| Crystal | Space group | Case | Theory | Electron effective mass [m_e] |
|---|---|---|---|---|
| NiS2O5 | P-1 | - | ML-r2SCAN+U | 10.8 |
| ZrHTeBr | R3m | - | ML-r2SCAN+rVV10 | 0.83 |
| ZnK2Rb2Sb2 | R-3m | - | ML-r2SCAN+rVV10 | 0.267 |
| MoTeO6 | Pc | carriers: both | ML-HSE06 with spin-orbit coupling where it matters, over all directions | 0.73 |
| Sn3MgCu2S8 | R-3m | - | ML-r2SCAN meta-GGA | 0.33 |
| GaZnSe2 | Pm | - | ML-r2SCAN+rVV10 | 0.223 |
| C4H5CoN9 | P2_1/m | - | ML-HSE06 with spin-orbit coupling where it matters, over all directions | 9.6 |
| BaBr2·2H2O | C2/c | - | ML-r2SCAN meta-GGA | 0.36 |
| LuSrRbO3 | Cmcm | - | ML-r2SCAN meta-GGA | 0.46 |
| ScB12H12 | C2/c | - | ML-r2SCAN meta-GGA | 3.5 |
| P4Se3S3 | P-1 | - | ML-r2SCAN+rVV10 | 1.07 |
| Rb2BeSiO4 | P63mc | - | ML-r2SCAN meta-GGA | 0.47 |